Estimates for ideal, clean interfaces

Q: What does ML-predicted r²SCAN+rVV10 give for cubic Nb₃Sn (100) deposited on hexagonal Zr (101̄0)?
A: The work of separation is 4.1 J/m².

Task: estimate the ML-predicted r²SCAN+rVV10 result for Fd-3m Mg2GeO4(110) on Pm-3m BaSnO3(110).
Answer: work of separation 3.3 J/m²

Q: What does ML-predicted r²SCAN+rVV10 give for P-6m2 MoP(0001) on C2/m Pt3Si(110)?
A: The work of separation is 5 J/m².

Task: estimate the ML-predicted r²SCAN+rVV10 result for cubic Li₂Te (111) deposited on tetragonal AlInP₂ (100) [zincblende (110)].
Answer: work of separation 0.5 J/m²

Q: What does ML-predicted r²SCAN+rVV10 give for rhombohedral RbLaS₂ (0001) deposited on hexagonal MoS₂ (0001)?
A: The work of separation is 0.2 J/m².

Task: estimate the ML-predicted r²SCAN+rVV10 result for Im-3m Fe(110) on Fm-3m LaSb(100).
Answer: work of separation 2.2 J/m²

Task: estimate the ML-predicted r²SCAN+rVV10 result for cubic TiN (100) deposited on orthorhombic BaZnF₄ (010) (remark: this method failed a lab check: work of separation).
Answer: work of separation 0.6 J/m²

Task: estimate the ML-predicted r²SCAN+rVV10 result for α-Pt₂Si (112) deposited on orthorhombic La₂TiO₅ (100) (remark: this method failed a lab check: work of separation).
Answer: work of separation 1.7 J/m²

Task: estimate the ML-predicted r²SCAN+rVV10 result for cubic MgSe₂ (110) deposited on cubic ScAuSn (110).
Answer: work of separation 1.9 J/m²

Q: What does ML-predicted r²SCAN+rVV10 give for perovskite Ti₃AlC (111) deposited on hexagonal YCu₅ (0001)?
A: The work of separation is 4.1 J/m².

Task: estimate the ML-predicted r²SCAN+rVV10 result for the C-ended Ti₃AlC (111)–Ba (110) interface (remark: this method has passed no lab check, and failed one on pairs that react).
Answer: work of separation 2.1 J/m²

Q: What does ML-predicted r²SCAN+rVV10 give for I4/m Nb4N5(100) on Pm-3n Cr3Si(100)?
A: The work of separation is 3.2 J/m².

Q: What does ML-predicted r²SCAN+rVV10 give for fcc Ni (111) deposited on hexagonal TaB₂ (101̄2)?
A: The work of separation is 4.1 J/m².

Task: estimate the ML-predicted r²SCAN+rVV10 result for cubic CoSi (100) deposited on cubic Nb₃Al₂C (100).
Answer: work of separation 3.5 J/m²

Q: What does ML-predicted r²SCAN+rVV10 give for C15 LuIr₂ (110) deposited on orthorhombic RuAs₂ (010) (remark: this method failed a lab check: work of separation)?
A: The work of separation is 3 J/m².

Task: estimate the ML-predicted r²SCAN+rVV10 result for P4/nmm SnO(001) on Pnma BiCuS2(001).
Answer: work of separation 0.3 J/m²

Task: estimate the ML-predicted r²SCAN+rVV10 result for cubic Ir (110) deposited on rock-salt MgO (100) (remark: this method failed a lab check: work of separation).
Answer: work of separation 1.2 J/m²

Task: estimate the ML-predicted r²SCAN+rVV10 result for bcc Na (100) deposited on fcc Ni (100).
Answer: work of separation 1.5 J/m²

Q: What does ML-predicted r²SCAN+rVV10 give for orthorhombic BaPd (010) deposited on β-WP₂ (010)?
A: The work of separation is 1.5 J/m².

Q: What does ML-predicted r²SCAN+rVV10 give for CoAl(110) on Sr-ended SrSnO3(010) (orthorhombic perovskite structure) (remark: this method failed a lab check: a work of adhesion's change between two substrates)?
A: The work of separation is 1 J/m².

Q: What does ML-predicted r²SCAN+rVV10 give for γ′-Cu₃Al (021) deposited on orthorhombic TcP₃ (100) (remark: this method failed a lab check: work of separation)?
A: The work of separation is 2.1 J/m².

Q: What does ML-predicted r²SCAN+rVV10 give for orthorhombic BaBr₂ (001) deposited on orthorhombic TlF (100)?
A: The work of separation is 0.3 J/m².

Q: What does ML-predicted r²SCAN+rVV10 give for cubic MgAg (100) deposited on cubic HfW₂ (111)?
A: The work of separation is 3.2 J/m².

Task: estimate the ML-predicted r²SCAN+rVV10 result for the Y-ended YB₂ (112̄1)–Ca (111) interface (remark: this method has passed no lab check, and failed one on pairs that react).
Answer: work of separation 1.3 J/m²